{"compound": "Zr6Cu3Si6Bi6Ru5", "space_group": "C2, No. 5", "method": "ML-r2SCAN meta-GGA", "bulk modulus [GPa]": 118}
{"compound": "a-Ge0.29Te0.23Se0.48", "method": "ML-r2SCAN with HSE06's shift", "remark": "a learned potential made the glass; this method failed a lab check", "predicted Tauc gap [eV]": 1.1}
{"compound": "Hf2Sn3Si", "space_group": "Pmma", "method": "ML-r2SCAN meta-GGA", "formation energy [eV per atom]": -0.3}
{"compound": "1L-WSe2 on a Ni(111) electrode", "method": "ML-r2SCAN+rVV10", "unrelaxed work of separation [J/m²]": 1.1}
{"compound": "interface of β-Al1.5In0.25Ga0.25O3 with β-AlGaO3, pseudomorphic on β-AlGaO3(−201)", "method": "an ML model of a dielectric-dependent hybrid + spin-orbit coupling", "remark": "this method failed a lab check", "hole barrier from the first layer into the second [eV]": 0.1}
{"compound": "CuTiO3", "space_group": "R-3, No. 148", "system": "Cu–Ti exchange defect, charge: 0", "method": "ML-r2SCAN meta-GGA", "energy to exchange two nearby atoms [eV]": 1.5}
{"compound": "Ti4V2C3As3", "space_group": "C2/c, No. 15", "method": "ML-r2SCAN meta-GGA", "plasma frequency [eV]": 2.5}
{"compound": "Mg2Pd2InGa", "space_group": "Pmc21", "method": "ML-r2SCAN meta-GGA", "resistivity at 300 K [μΩ cm]": 13}